# Properties predicted by machine learning for known or invented materials

Compound  Theory  Remark  Schottky barrier height for electrons [eV]
P63/mmc C(0001) on Immm K2PtS2(011)  ML-r²SCAN+rVV10 with HSE06 band edges  this method failed a lab check  2.02
Au(100) (Fm3̄m)/Bi₂O₂Te(103) (I4/mmm)  ML-r²SCAN+rVV10 with HSE06 band edges  this method failed a lab check  -0.31
Ir(110) (Fm3̄m)/AlF₃(011̄2) (R3̄c)  ML-r²SCAN+rVV10 with HSE06 band edges  this method failed a lab check  2.66
MoP(101̄0) (P6̄m2)/Sr₂PdO₃(001) (Immm)  ML-r²SCAN+rVV10 with HSE06 band edges  this method failed a lab check  1.07
Im-3m W(110) on I4/mmm Sr2TiO4(001)  ML-r²SCAN+rVV10 with HSE06 band edges  this method failed a lab check  -0.09
NbP(001) (I4₁md)/InGaAs₂(112) (P4̄m2) [zincblende (110)]  ML-r²SCAN+rVV10 with HSE06 band edges  this method failed a lab check  0.19
P-3m1 PtSe2(0001) on P3121 Te(10-10)  ML-r²SCAN+rVV10 with HSE06 band edges  this method failed a lab check  0.41
TiAl₃(001) (I4/mmm)/Sr₂TiO₄(001) (I4/mmm)  ML-r²SCAN+rVV10 with HSE06 band edges  this method failed a lab check  -0.06
Hf₂S(0001) (P6₃/mmc)/MoS₂(0001) (P6₃/mmc)  ML-r²SCAN+rVV10 with HSE06 band edges  this method failed a lab check  0.67
PrPt₂(110) (Fd3̄m)/LaP(100) (Fm3̄m)  ML-r²SCAN+rVV10 with HSE06 band edges  this method failed a lab check; 4f levels left out  -0.36
Nb₂Se₃(101̄) (P2₁/m)/ScVO₄(101) (I4₁/amd)  ML-r²SCAN+rVV10 with HSE06 band edges  this method failed a lab check  1.07
Co(110) (Fm3̄m)/InAs(110) (F4̄3m)  ML-r²SCAN+rVV10 with HSE06 band edges  this method failed a lab check  -0.39